Q: What does ML-r²SCAN+U and HSE06 give for ZnHgSiO4 (space group Cmcm)?
A: The ε_∞ is 3.7.

Task: estimate the ML-r²SCAN+U and HSE06 result for YBiMn2O6 (space group R3).
Answer: ε_∞ 6.8

Q: What does ML-r²SCAN give for CsRbPdF4 (space group Pmmm)?
A: The ε_∞ is 2.4.

Task: estimate the ML-r²SCAN result for CuNiInS3 (space group P2_12_12_1).
Answer: electronic part of the relative permittivity at the r²SCAN level 13

Q: What does ML-HSE give for KPbPO4 (space group Pnma)?
A: The ε_∞ is 3.1.

Task: estimate the ML-r²SCAN result for K2HfZrTl2F12 (space group P-3m1).
Answer: ε_∞ 2.3

Q: What does ML-HSE give for Na2CO3 (space group P21/m)?
A: The ε_∞ is 2.2.

Q: What does ML-HSE give for Ca3Mn4W2O15 (space group P2_12_12)?
A: The ε_∞ is 4.7.

Q: What does ML-HSE give for K2CrF5·H2O (space group Cmcm)?
A: The ε_∞ is 2.1.

Task: estimate the ML-r²SCAN+U and HSE06 result for orthorhombic perovskite erbium orthoaluminate.
Answer: ε_∞ 3.7

Q: What does ML-HSE06, on the structure from r²SCANh give for LaCuS2 (space group P3m1)?
A: The optical dielectric constant ε_∞ calculated with HSE06 is 6.8.

Q: What does ML-r²SCAN and PBEsol+U give for Sc2Mn2O3Te2 (space group I4/mmm)?
A: The ε_∞ is 9.

Q: What does ML-r²SCAN give for Ca3Y2GeTeS3 (space group P63mc)?
A: The electronic part of the relative permittivity at the r²SCAN level is 9.

Task: estimate the ML-r²SCAN result for LaAlAs2 (space group P3_121).
Answer: electronic part of the relative permittivity at the r²SCAN level 12

Task: estimate the ML-HSE result for GaSc(BO3)2 (space group R-3).
Answer: ε_∞ 3.4

Q: What does ML-HSE give for niobium oxide trichloride (NbOCl3) (space group P4_2/mnm)?
A: The ε_∞ is 3.7.

Q: What does ML-r²SCAN give for Ca3SO6 (space group P2_1/c)?
A: The electronic part of the relative permittivity at the r²SCAN level is 3.3.

Task: estimate the ML-r²SCAN+U and HSE06 result for cobalt metastannate (CoSnO3) (space group Pbca).
Answer: ε_∞ 4.1

Task: estimate the ML-r²SCAN result for rubidium hexatitanate (Rb2Ti6O13) (space group C2/m).
Answer: ε_∞ 4.8

Q: What does ML-r²SCAN+rVV10 and PBEsol+U give for BiSb2S5 (space group Ama2)?
A: The ε_∞ is 12.

Q: What does ML-HSE give for C6H4N4O2Zn (space group P2_12_12_1)?
A: The ε_∞ is 2.7.

Q: What does ML-HSE give for C24H24O2S6 (space group P-1)?
A: The ε_∞ is 3.3.

Task: estimate the ML-HSE result for CaY2Si3O10 (space group P21/m).
Answer: ε_∞ 2.9

Task: estimate the ML-HSE result for HfSbO(PO4) (space group P3m1).
Answer: ε_∞ 3.6

Task: estimate the ML-r²SCAN and r²SCAN+rVV10 result for ordered Mg0.8Zn0.2Te (space group R3m).
Answer: ε_∞ 5.5

Task: estimate the ML-r²SCAN and HSE06 result for CuAl2O3(OH) (space group P2_1/m).
Answer: ε_∞ 3.5

Task: estimate the ML-r²SCAN result for Sr13La2Ti16O48 (space group R3m).
Answer: ε_∞ 5.5

Q: What does ML-r²SCAN give for La4O5Te (space group I-4m2)?
A: The electronic part of the relative permittivity at the r²SCAN level is 5.4.

Q: What does ML-HSE give for Ra3PtPb2O8 (space group C2/c)?
A: The ε_∞ is 5.6.

Task: estimate the ML-r²SCAN result for Li2Mg2Si5O13 (space group P-1).
Answer: electronic part of the relative permittivity at the r²SCAN level 2.5

Task: estimate the ML-r²SCAN result for Zn2In4SnGeN8 (space group P2).
Answer: electronic part of the relative permittivity at the r²SCAN level 7.7

Task: estimate the ML-r²SCAN result for dicesium oxalate (Cs2C2O4) (space group Pbam).
Answer: electronic part of the relative permittivity at the r²SCAN level 2.5